| compound | symmetry | theory | r²SCAN orientation-averaged coefficient of linear thermal expansion at 300 K [ppm/K] |
|---|---|---|---|
| Y2BeMoRh2C2O6 | P-1 | ML-r2SCAN, quasi-harmonic to first order | 5.8 |